# Neural-network predictions

With ML-r2SCAN+rVV10, we obtain for amorphous As–Sb–Se (26 at.% As, 37 at.% Sb and 37 at.% Se) (remark: a learned potential made the glass) a Young's modulus E of 23 GPa. With ML-r²SCAN, we obtain for the (102) surface of Nd6N3S4Cl (Pnma) (from the bulk band edges) (remark: 4f levels left out) an ionization potential of 4.7 eV. With ML-r2SCAN+rVV10, we obtain for a two-layer Ta2CoSe6 slab (remark: this method failed a lab check) a work of adhesion (Wad) of 0.35 J m⁻². Calculations on a neutral vacancy on the Bi sublattice in tetragonal Ti2Bi2Mn2OF2 (I4/mmm) (μ_Bi at the Bi-rich limit) with ML-r²SCAN yield a defect formation energy of 1.1 eV.